Ca2PI(10-14) [R-3m] grown on Y2S2Se(01-11) [P-3m1] was studied in ML-r2SCAN+rVV10 with HSE06 band edges, where its conduction band offset of Ca2PI with respect to Y2S2Se equals 0.6 eV.